Approximate values from a learned model for materials that may not exist (not calculations):

crystal & space group & case & method & remark & result \\
\hline
Pd2Ag3Ga & P2/m & - & ML-DFT-PBEsol & - & bulk resistivity at room temperature 6 uOhm cm \\
antimonene monolayer contacted by Pd(100) & - & - & ML-r2SCAN+rVV10 with HSE06 band edges & this method failed a lab check & electron barrier height 1.0 eV \\
CsTaB2O6 & Pmn21 & Al on Ta's site & ML-r2SCAN with HSE06 band edges & further charges may be stable & ε(0/-) − E$_{v}$ 1.7 eV \\
Hf$_{4}$LiP & P4/mcc & - & ML-DFT (r2SCAN) & - & shear elastic modulus 67 GPa \\
AgMg2InS4 & I-42m & Y on Mg's site, in the growth that favours it most & ML-r2SCAN+rVV10 with HSE06 band edges & further charges may be stable & defect formation energy with E$_{F}$ halfway between the VBM and CBM 1.0 eV \\
Ba$_{2}$HgSe$_{2}$ & Cmcm & - & ML-DFT (r2SCAN) & - & electronic part of the relative permittivity at the r²SCAN level 6.5 \\
Sc$_{3}$CoC$_{4}$ on Ga$_{2}$AsSb(001) & - & - & ML-r2SCAN with HSE06 band edges & this method failed a lab check & electron barrier height -0.1 eV \\
interface of GaAs with SiGe (84.375% Ge), (110) orientation, at the in-plane lattice constant of GaAs & - & - & ML-HSE06 + SOC & this method failed a lab check & conduction band offset ΔE$_{c}$ (positive if lower in the first layer) 0.0 eV \\
amorphous lanthanum aluminum silicon tantalum oxide (La$_{0.33}$Al$_{0.32}$Si$_{0.19}$Ta$_{0.16}$O$_{1.755}$) & - & - & ML-DFT (r2SCAN) & a learned potential made the glass & ΔE$_{f}$ -3.3 eV atom⁻¹ \\
C$_{9}$H$_{10}$NO$_{12}$Tb & P$\bar{1}$ & - & ML-hybrid DFT (HSE06) & 4f levels left out & predicted bandgap energy 4.2 eV \\
CaPbO$_{2}$ & Pmmn & - & ML-DFT (r2SCAN) & without LO-TO splitting & highest-frequency Γ mode without LO–TO splitting 509 cm⁻¹ \\
WIr on Ga2AsP(110) & - & - & ML-r2SCAN with HSE06 band edges & this method failed a lab check & electron barrier height 1.0 eV \\
CaAcSi$_{2}$ & C2/c & (111) facet & ML-DFT (LDA) & - & γ$_{surf}$ 0.9 J/m2 \\
thallium monoselenide & Fm$\bar{3}$m & (111) facet & ML-DFT-PBEsol & - & vacuum work function 4.1 eV \\
amorphous Hf57Ca23Ni20 oxide & - & - & ML-DFT (r2SCAN) & a learned potential made the glass & ε$_{s}$ 17 \\
As2At4Pb12O3 & Pc & As vacancy & ML-DD-RSH-CAM & further charges may be stable & ε(+/0) − E$_{v}$ 0.6 eV \\